(0 1 0) monoclinic Mg₃SeS₂ surface (space group Cc), from the bulk band edges; ML-HSE; ionization potential 7.03 eV
(0 0 1) orthorhombic Ho₂Se₃ surface (space group Fddd), from the bulk band edges; ML-HSE (remark: 4f levels left out); ionization potential 5.63 eV
(0 0 1) tetragonal SnCdAg₂Se₄ surface (space group I4̄2m), from the bulk band edges; ML-r²SCAN+rVV10; ionization potential 5.19 eV
(2 0 1) monoclinic CdBe₅O₆ surface (space group C2/m), from the bulk band edges; ML-r²SCAN+U; ionization potential 6.20 eV
BaMoO4 (space group I41/a), (112) surface, from the bulk band edges; ML-r²SCAN; ionization potential 7.46 eV
(1 1 0) monoclinic SnGe₂S₆ surface (space group C2/c), from the bulk band edges; ML-r²SCAN+rVV10; ionization potential 6.32 eV
(2 0 1) monoclinic Y₂SbO₅ surface (space group C2), from the bulk band edges; ML-HSE; ionization potential 6.01 eV
(101̄0) trigonal Ta₄Ba₅O₁₅ surface (space group P3̄c1), from the bulk band edges; ML-HSE; ionization potential 6.22 eV
(2 1 1) cubic AuAg₃S₂ surface (space group I4₁32), from the bulk band edges; ML-HSE; ionization potential 5.88 eV
(1 0 1̄) monoclinic Nb₃InCa₂O₁₀ surface (space group P2₁), from the bulk band edges; ML-HSE; ionization potential 5.43 eV
(2 1 2̄) monoclinic ThSiS₄ surface (space group P2₁/c), from the bulk band edges; ML-HSE; ionization potential 6.96 eV
(1 0 0) orthorhombic SrS₃ surface (space group Aea2), from the bulk band edges; ML-r²SCAN; ionization potential 4.44 eV
(0001) rhombohedral Ti₂Ce₃Tb₂LaO₁₂ surface (space group R3̄m), from the bulk band edges; ML-r²SCAN+U (remark: 4f levels left out); ionization potential 2.82 eV
(0 1 0) triclinic MgSrSb₂C₂O₁₁ surface (space group P1̄), from the bulk band edges; ML-r²SCAN; ionization potential 7.77 eV
(011̄2) rhombohedral ErTlSe₂ surface (space group R3̄m), from the bulk band edges; ML-HSE (remark: 4f levels left out); ionization potential 5.07 eV
(0 0 1) monoclinic ZnAg₂SiTe₂Se₂ surface (space group C2), from the bulk band edges; ML-r²SCAN; ionization potential 5.26 eV
(1 1 1) elpasolite FeNaRb₂F₆ surface, from the bulk band edges; ML-r²SCAN; ionization potential 5.60 eV
(1 1 0) orthorhombic AlBaH₅ surface (space group Pna2₁), from the bulk band edges; ML-r²SCAN; ionization potential 5.23 eV
(011̄1) A-Nd₂O₃ surface, from the bulk band edges; ML-r²SCAN (remark: 4f levels left out); ionization potential 5.52 eV
(1 0 1) monoclinic NbSr₂O₃As surface (space group C2/c), from the bulk band edges; ML-r²SCAN; ionization potential 3.34 eV
(1 0 1) tetragonal Ag₂BaS₂ surface (space group I4₁/amd), from the bulk band edges; ML-HSE; ionization potential 5.10 eV
Cs3VO3Se (space group P21/m), (10-1) surface, from the bulk band edges; ML-HSE; ionization potential 4.30 eV
(1 1 0) double perovskite NbCoSr₂O₆ surface (space group Fm3̄m), from the bulk band edges; ML-HSE; ionization potential 7.61 eV
(101̄1) hexagonal MnRa₃H₇ surface (space group P6₃/mmc), from the bulk band edges; ML-r²SCAN; ionization potential 2.50 eV